Machine-learning estimates for known or invented materials (not first-principles results):

We ran ML-HSE06 on the (101) face of Fe2O3 (Pbcn) (from the bulk band edges) and found that its VBM depth below vacuum is 7.24 eV.